# Approximate values from a learned model for materials that may not exist

When substitutional F on the Te site (FTe) in monoclinic Sc2GeTe4 in No. 12 (at the defect's most favorable μ limit) is calculated with ML-r2SCAN+rVV10 with HSE06 band edges (remark: further charges may be stable), the energy of formation for net charge 0 with the electron chemical potential at the VBM is 1.8 eV.